Estimates, from a fitted model

Columns: ML-estimated formation enthalpy per atom [eV per atom]; ML-estimated bulk modulus [GPa]
KP3 | -0.31 14.5
Ge₂N | 0.00 67
LaNCl₈ (P2₁/m) | -1.05 12.5
Ti₇O₃ | -1.82 184
PtCa | -0.86 85
F4MgRb2 | -3.40 44.7
GdSiO₄ | -3.48 152
PbGd₂SeO₃ | -2.76 88
Cu₀.₉₇Ni₀.₀₃Sn₂ | -0.07 73
GaRuNbO6 | -2.10 206
CaLiCl | -1.54 26.7
RhLa (Pm3̄m) | -0.70 80
OsRb₂Cl₆ | -1.45 15.3
Cu₅Pt | -0.09 167
ReK₃I₇ | -0.94 11.9
Na₃O₁₁ (Pbcn) | -0.56 19.1
Sn₀.₈Ti₀.₂O₂ | -2.20 201
Al₄SrS₇ | -1.58 39.9
Zn₁₃Ho (Fm3̄c) | -0.21 87
YbAgF₄ | -3.19 86
Cd₃P₂F₁₂ | -2.51 32.6
GaNi2Mo | -0.22 190
CsC₃ | 0.11 22.1
AlEu₆KO₁₁ | -3.29 135
CuHf | -0.19 123
NiH₂MoO₅ (C2/c) | -1.52 62
Mn₃Cr | -0.07 122
PdCo₃ | -0.03 184
RuSn | -0.19 143
PbHg₂F₆ | -1.85 74
GaRh₃ | -0.36 224
Sb2S | -0.18 38.7